Estimates, from a fitted model

PtSb₀.₇₂Sn₁.₂₈ | ML-estimated Debye temperature | 243 K
For Er₂MnSe₄ (erbium manganese selenide), the room-temperature ML-estimated volume per atom is 26.6 Å³ per atom.